ML-estimated φ (Sr₀.₀₅La₀.₉₅MnO₃ (R-3c)): 4.4 eV